Values estimated by a neural network for materials that may not exist (not first-principles results).

According to ML-r²SCAN and r²SCAN+rVV10, Al2 Mg3 Se6 in R3, no. 146 has an ε<sub>0</sub> − ε<sub>∞</sub> of 2.62.
At the ML-DFT (r2SCAN) level, Y5Ti4Zn in P4/mmm shows a lateral contraction ratio ν of 0.257.